Estimated by a model fitted to DFT

crystal; method; remark; work of separation [J/m²]
Ce(001) on KMgF3(110) (cubic perovskite structure); estimated r2SCAN+rVV10; this method failed a lab check: a work of adhesion's change between two substrates; 0.94
Co2MnSi(110) [Fm-3m]/SrNbO3(010) [Pnma] interface; estimated r2SCAN+rVV10; -; 2.37